amorphous Si0.71Mg0.23Zr0.06O1.77
functional: ML-r2SCAN+rVV10
remark: a learned potential made the glass
mass density: 2.6 g/cm^3

amorphous Mo53Nb47 oxide
functional: ML-r2SCAN+rVV10
remark: a learned potential made the glass
mass density: 4.3 g/cm^3

amorphous Ge51Se40S9
functional: ML-r2SCAN+rVV10
remark: a learned potential made the glass
mass density: 4.6 g/cm^3

amorphous Si0.49B0.39In0.12O1.75
functional: ML-r2SCAN+rVV10
remark: a learned potential made the glass
mass density: 2.6 g/cm^3

amorphous Fe0.41Mo0.32P0.27
functional: ML-r²SCAN
remark: a learned potential made the glass
mass density: 7.8 g/cm^3

amorphous Sn0.45Si0.3Zn0.25O1.75
functional: ML-r2SCAN+rVV10
remark: a learned potential made the glass
mass density: 5.0 g/cm^3

amorphous Te0.61S0.23Ge0.09Ga0.07
functional: ML-r2SCAN+rVV10
remark: a learned potential made the glass
mass density: 4.9 g/cm^3

amorphous As43Zn25Hf23Ga9 oxide
functional: ML-r2SCAN+rVV10
remark: a learned potential made the glass
mass density: 5.8 g/cm^3

amorphous As17Ba7S76
functional: ML-r2SCAN+rVV10
remark: a learned potential made the glass
mass density: 2.8 g/cm^3

amorphous Te0.87Sb0.11Al0.02
functional: ML-r2SCAN+rVV10
remark: a learned potential made the glass
mass density: 5.8 g/cm^3

amorphous La49B30Mo21 oxynitride with 20% N
functional: ML-r2SCAN+rVV10
remark: a learned potential made the glass
mass density: 5.5 g/cm^3

amorphous Si0.84Ti0.1Al0.06Ox
functional: ML-r2SCAN+rVV10
remark: a learned potential made the glass
mass density: 2.3 g/cm^3

amorphous Zr0.55Hf0.25Ti0.2Ox
functional: ML-r2SCAN+rVV10
remark: a learned potential made the glass
mass density: 6.3 g/cm^3

amorphous Fe49N30P15Ta6
functional: ML-r²SCAN
remark: a learned potential made the glass
mass density: 7.0 g/cm^3

amorphous silicon yttrium aluminum oxynitride (Si0.6Y0.27Al0.13O0.635N0.776)
functional: ML-r2SCAN+rVV10
remark: a learned potential made the glass
mass density: 3.6 g/cm^3

amorphous W0.5La0.34Hf0.16O2.33
functional: ML-r2SCAN+rVV10
remark: a learned potential made the glass
mass density: 6.6 g/cm^3

amorphous Mg95In5 oxide
functional: ML-r2SCAN+rVV10
remark: a learned potential made the glass
mass density: 3.2 g/cm^3

amorphous Zn0.43Hf0.33In0.24O1.45
functional: ML-r2SCAN+rVV10
remark: a learned potential made the glass
mass density: 7.4 g/cm^3

amorphous silicon aluminum oxynitride (Si0.72Al0.28O0.949N0.607)
functional: ML-r2SCAN+rVV10
remark: a learned potential made the glass
mass density: 2.8 g/cm^3

amorphous silicon niobium boron oxynitride (Si0.47Nb0.41B0.12O0.817N0.885)
functional: ML-r2SCAN+rVV10
remark: a learned potential made the glass
mass density: 3.9 g/cm^3

amorphous S0.45Te0.29Ge0.26
functional: ML-r2SCAN+rVV10
remark: a learned potential made the glass
mass density: 3.8 g/cm^3

amorphous Al58Zn21Sr15Ta6 oxide
functional: ML-r2SCAN+rVV10
remark: a learned potential made the glass
mass density: 4.2 g/cm^3

amorphous Hf64Si21Zr15 oxynitride with 26% N
functional: ML-r2SCAN+rVV10
remark: a learned potential made the glass
mass density: 7.8 g/cm^3

amorphous Co0.39Ni0.33Zr0.18Ta0.1
functional: ML-r²SCAN
remark: a learned potential made the glass
mass density: 9.6 g/cm^3

amorphous Al0.49Si0.43B0.08O1.71
functional: ML-r2SCAN+rVV10
remark: a learned potential made the glass
mass density: 2.5 g/cm^3

amorphous Al0.7P0.21Te0.06Ge0.03O1.75
functional: ML-r2SCAN+rVV10
remark: a learned potential made the glass
mass density: 3.2 g/cm^3

amorphous Sn0.83In0.08Si0.07Ga0.02Ox
functional: ML-r2SCAN+rVV10
remark: a learned potential made the glass
mass density: 6.3 g/cm^3

amorphous Sn0.6Al0.28Zn0.12O1.74
functional: ML-r2SCAN+rVV10
remark: a learned potential made the glass
mass density: 5.8 g/cm^3

amorphous Si82P10Zr5B3 oxide
functional: ML-r2SCAN+rVV10
remark: a learned potential made the glass
mass density: 2.3 g/cm^3

amorphous boron magnesium oxynitride (B0.84Mg0.16O0.387N0.688)
functional: ML-r2SCAN+rVV10
remark: a learned potential made the glass
mass density: 2.3 g/cm^3

amorphous lanthanum aluminum tantalum oxynitride (La0.58Al0.31Ta0.11O1.036N0.383)
functional: ML-r2SCAN+rVV10
remark: a learned potential made the glass
mass density: 5.9 g/cm^3

amorphous Hf69Al16P15 oxide
functional: ML-r2SCAN+rVV10
remark: a learned potential made the glass
mass density: 7.4 g/cm^3